Learned estimates of DFT results for known or invented materials (not calculations).

formula	symmetry	case	theory	remark	result
N5TaY2Zn2	C2/m, No. 12	paired Ta-on-Zn and Zn-on-Ta antisites, charge: 0	ML-r2SCAN meta-GGA	-	defect formation energy E_form of a closely spaced antisite pair 1.6 eV
CdGa2O4	Fd-3m, No. 227	-	ML-r2SCAN meta-GGA	-	optical dielectric constant calculated with r2SCAN 4.1
Si24.7Y6.4Al2.8Mg1.4O64.7 glass	-	-	ML-r2SCAN meta-GGA	a learned potential made the glass	total dielectric constant (electronic + ionic) 6.4
AsBiInLa	P21/m, No. 11	-	ML-r²SCAN+rVV10	-	estimated VBM–CBM gap 0.0 eV
monoclinic Ba3P14(011)/tetragonal CuGaS2(110) heterointerface, coincidence cell 2	-	-	ML-r²SCAN+rVV10 with HSE06 band edges	-	barrier height for holes going from Ba3P14 to CuGaS2 -0.5 eV
silicon-antimony-selenium-sulfur glass (8 at.% Si, 18 at.% Sb, 9 at.% Se and 65 at.% S)	-	-	ML-r²SCAN+rVV10	a learned potential made the glass	ρ 3.1 g/cm³
Cl3La3MoO9Sc2	R-3, No. 148	(21-31) surface plane	ML-r2SCAN meta-GGA	-	IP 6.2 eV
Cr(110) on TeO2(101) (paratellurite structure)	-	-	ML-r²SCAN+rVV10 with HSE06 band edges	-	n-type SBH 1.6 eV
Ni2O9Ta2Zn2	P-3c1, No. 165	-	ML-r²SCAN+U	without LO-TO splitting	highest phonon wavenumber at q = 0 (without LO–TO splitting) 797 cm^-1
La2Ni12P7	P-6	-	ML-r2SCAN meta-GGA	-	formation energy -0.8 eV atom⁻¹
GeO7Ti3	P21/m, No. 11	(10-2) surface plane	ML-r2SCAN meta-GGA	-	surface formation energy 0.6 J m⁻²
Ir2Nb9Sc5Si4	P4/mmm, No. 123	(101) surface plane	ML-r2SCAN meta-GGA	-	work function 3.7 eV